Surrogate-model predictions

Calculations on v$_{\mathrm{B}}$-mediated Sr$_{\mathrm{B}}$ diffusion in BN in F-43m, #216 (zinc-blende, q=-4) with estimated HSE06 yield a migration barrier of 3.78 eV.